interface of zinc selenide with In0.0625Al0.4375Ga0.5P0.75Sb0.25 on GaSb(110) by ML-HSE06 with spin–orbit coupling (remark: this method failed a lab check) -> CBO (second layer − the first layer) 0.2 eV
interface of magnesium telluride with Mg0.1875Cd0.8125Te on CdTe(001) by ML-HSE06 with spin–orbit coupling (remark: this method failed a lab check) -> CBO (second layer − the first layer) -0.9 eV
interface of ZnSe0.8125S0.1875 with Ga0.8125Al0.1875As on GaAs(001) by ML-HSE06 with spin–orbit coupling (remark: this method failed a lab check) -> CBO (second layer − the first layer) 0.0 eV
interface of In0.375Al0.625As0.75Sb0.25 with Al0.75In0.25As on InP(001) by ML-HSE06 with spin–orbit coupling (remark: this method failed a lab check) -> CBO (second layer − the first layer) 0.1 eV
interface of Ga0.5In0.5As with Al0.4375In0.5625As on GaSb(001) by ML-HSE06 with spin–orbit coupling (remark: this method failed a lab check) -> CBO (second layer − the first layer) 0.5 eV
interface of Ga0.0625Al0.9375As with Ga0.75Al0.25As on GaAs(001) by ML-HSE06 with spin–orbit coupling (remark: this method failed a lab check) -> CBO (second layer − the first layer) 0.1 eV
interface of In0.25Al0.0625Ga0.6875P with Al0.75Ga0.25As0.9375Sb0.0625 on Si0.75Ge0.25(001) by ML-HSE06 with spin–orbit coupling (remark: this method failed a lab check) -> CBO (second layer − the first layer) -0.1 eV
interface of In0.25Ga0.75As0.1875Sb0.8125 with GaSb0.4375As0.5625 on Al0.4375Ga0.5625As(001) by ML-HSE06 with spin–orbit coupling (remark: this method failed a lab check) -> CBO (second layer − the first layer) 0.2 eV
AlSb/In0.125Al0.875Sb on AlSb(110) by ML-HSE06 with spin–orbit coupling (remark: this method failed a lab check) -> CBO (second layer − the first layer) 0.0 eV
interface of Zn0.4375Mg0.5625S0.6875Te0.3125 with ZnTe0.75Se0.25 on MgS0.875Se0.125(110) by ML-HSE06 with spin–orbit coupling (remark: this method failed a lab check) -> CBO (second layer − the first layer) 0.2 eV
interface of germanium with In0.1875Al0.125Ga0.6875P on GaP(001) by ML-HSE06 with spin–orbit coupling (remark: this method failed a lab check) -> CBO (second layer − the first layer) 0.1 eV
InP/In0.75Al0.25As0.75Sb0.25 on Al0.6875Ga0.3125Sb(001) by ML-HSE06 with spin–orbit coupling (remark: this method failed a lab check) -> CBO (second layer − the first layer) -0.1 eV
Al0.625Ga0.375As/In0.3125Ga0.6875As on In0.3Ga0.7As(110) by ML-HSE06 with spin–orbit coupling (remark: this method failed a lab check) -> CBO (second layer − the first layer) -0.7 eV
interface of mercuric oxide with Ga0.8125In0.1875N on ZnO(10−10) by ML-HSE06 with spin–orbit coupling (remark: this method failed a lab check) -> CBO (second layer − the first layer) 0.6 eV
interface of zinc selenide with Ga0.625In0.375P on GaAs(001) by ML-HSE06 with spin–orbit coupling (remark: this method failed a lab check) -> CBO (second layer − the first layer) 0.1 eV
InAs0.3125P0.6875/InP on AlAs0.55Sb0.45(001) by ML-HSE06 with spin–orbit coupling (remark: this method failed a lab check) -> CBO (second layer − the first layer) 0.1 eV